Properties predicted by machine learning.

amorphous SiO2/HfO2 gate stack with 50% Ce–50% Mo oxide dipole layer by ML-DFT-r2SCAN (remark: a learned potential made the glass; this method failed a lab check; the HfO2 is largely crystalline) => threshold shift -0.477 V
amorphous SiO2/HfO2 gate stack with 50% Mo–50% Pm oxide dipole layer by ML-DFT-r2SCAN (remark: a learned potential made the glass; this method failed a lab check; the HfO2 is largely crystalline) => threshold shift -0.354 V